* MgPdAuZn (Pmmm), neutral missing Au atom, Au-rich limit: ML-r²SCAN ΔE_f 1.1 eV